Estimated by a model fitted to DFT

formula & functional & remark & work of separation [J m⁻²] \\
\hline
SiO$_{2}$(100) [I$\bar{4}$2d] with a Hf(10$\bar{1}$1) [P6$_{3}$/mmc] overlayer & estimated r2SCAN+rVV10 & this method failed a lab check: work of separation & 3.2 \\
SiS$_{2}$(110) [Ibam] with a CoGe(100) [C2/m] overlayer & estimated r2SCAN+rVV10 & this method failed a lab check: work of separation & 0.5 \\
Mo$_{5}$Ge$_{3}$(101) [I4/mcm] with a Pt$_{3}$Si(110) [C2/m] overlayer & estimated r2SCAN+rVV10 & - & 3.6 \\
Pnma SrZnO2(001) on R-3m CuAlO2(11-20) & estimated r2SCAN+rVV10 & - & 1.5 \\
Pt(100) [Fm$\bar{3}$m] with a NiTe$_{2}$(0001) [P$\bar{3}$m1] overlayer & estimated r2SCAN+rVV10 & - & 2.5 \\
CaSb$_{2}$O$_{6}$(10$\bar{1}$1) [P$\bar{3}$1m] with a WC(11$\bar{2}$0) [P$\bar{6}$m2] overlayer & estimated r2SCAN+rVV10 & this method failed a lab check: work of separation & 2.8 \\
I-4 Zr3Te(110) on Im-3m Ta(110) & estimated r2SCAN+rVV10 & - & 4 \\
Cr$_{5}$B$_{3}$(112) [I4/mcm] with a PdHg(110) [P4/mmm] overlayer & estimated r2SCAN+rVV10 & - & 2.9 \\
P43212 Y2Ge2O7(001) on Fm-3m Rb2PtCl6(100) & estimated r2SCAN+rVV10 & - & 0.6 \\
B$_{6}$P(10$\bar{1}$1) [R$\bar{3}$m] with an InP(110) [F$\bar{4}$3m] overlayer & estimated r2SCAN+rVV10 & - & 2.3 \\
I4/mmm K2HgO2(001) on Fm-3m CsH(100) & estimated r2SCAN+rVV10 & - & 0.2 \\
Rb$_{2}$SnCl$_{6}$(100) [Fm$\bar{3}$m] with a Mo$_{3}$Te$_{4}$(10$\bar{1}$1) [R$\bar{3}$] overlayer & estimated r2SCAN+rVV10 & this method failed a lab check: work of separation & 0.4 \\
Li(111) [Im$\bar{3}$m] with a Rh$_{2}$P(111) [Fm$\bar{3}$m] overlayer & estimated r2SCAN+rVV10 & - & 2.3 \\
Rh(111)/LaOBr(001) stack & estimated r2SCAN+rVV10 & this method failed a lab check: a work of adhesion's change between two substrates & 0.6 \\
I4/mmm In(101) on Pm-3n Mo3Si(111) & estimated r2SCAN+rVV10 & - & 3 \\
TiSb$_{2}$(112) [I4/mcm] with a W$_{5}$Si$_{3}$(101) [I4/mcm] overlayer & estimated r2SCAN+rVV10 & - & 2.8 \\
LaRu$_{2}$(111) [Fd$\bar{3}$m] with a Pd$_{2}$Si(0001) [P$\bar{6}$2m] overlayer & estimated r2SCAN+rVV10 & - & 2.8 \\
HoHg(111) [Pm$\bar{3}$m] with a Ta$_{2}$C(0001) [P$\bar{3}$m1] overlayer & estimated r2SCAN+rVV10 & - & 3.3 \\
NaYS$_{2}$(10$\bar{1}$1) [R$\bar{3}$m] with a NbAs(101) [I4$_{1}$md] overlayer & estimated r2SCAN+rVV10 & this method failed a lab check: work of separation & 1 \\
ScF$_{3}$(100) [Pm$\bar{3}$m] with a Cu$_{2}$GeTe$_{3}$(010) [Imm2] overlayer & estimated r2SCAN+rVV10 & this method failed a lab check: work of separation & 0.5 \\
Fddd InOF(101) on F-43m GaSb(110) & estimated r2SCAN+rVV10 & - & 0.7 \\
Cmcm CaSO4(001) on C2/c Ta2O5(100) & estimated r2SCAN+rVV10 & - & 0.6 \\
Cr$_{2}$AlC(0001) [P6$_{3}$/mmc] with a TaIr$_{3}$(100) [Pm$\bar{3}$m] overlayer & estimated r2SCAN+rVV10 & - & 5.9 \\
BaI$_{2}$(001) [Pnma] with an Ir$_{3}$Si(101) [I4/mcm] overlayer & estimated r2SCAN+rVV10 & this method failed a lab check: work of separation & 0.9 \\
Ir(110) [Fm$\bar{3}$m] with a PrCd(100) [Pm$\bar{3}$m] overlayer & estimated r2SCAN+rVV10 & - & 4.8 \\
LaZn$_{5}$(10$\bar{1}$0) [P6/mmm] with a Dy(0001) [P6$_{3}$/mmc] overlayer & estimated r2SCAN+rVV10 & - & 2.6 \\
AlF$_{3}$(01$\bar{1}$2) [R$\bar{3}$c] with a BiVO$_{4}$(010) [Pbcn] overlayer & estimated r2SCAN+rVV10 & - & 1.2 \\
BaZrO$_{3}$(110) [Pm$\bar{3}$m] with a BaMg$_{2}$Sb$_{2}$(0001) [P$\bar{3}$m1] overlayer & estimated r2SCAN+rVV10 & - & 1 \\
Bi$_{4}$Se$_{3}$(0001) [R$\bar{3}$m] with a MgB$_{2}$(10$\bar{1}$1) [P6/mmm] overlayer & estimated r2SCAN+rVV10 & - & 0.7 \\
CuAu(101)/AlF$_{3}$(11$\bar{2}$0) stack & estimated r2SCAN+rVV10 & this method failed a lab check: a work of adhesion's change between two substrates & 0.3 \\
Fm-3m YP(100) on Pmc21 ScAlN2(110) [wurtzite (10-10)] & estimated r2SCAN+rVV10 & this method failed a lab check: work of separation & 1.2 \\
ZrMo$_{2}$O$_{8}$(20$\bar{1}$) [C2/c] with a Ti$_{5}$Se$_{4}$(110) [I4/m] overlayer & estimated r2SCAN+rVV10 & this method failed a lab check: work of separation & 1.6 \\